Rough figures, taken from calculations and perturbed at random

When the F_O-V_O complex in HfO2 (Pca21) is calculated with approximate HSE06, the pair binding energy (F_O(+1) + v_O(-1) → F_O–v_O(0)) is 0.25 eV.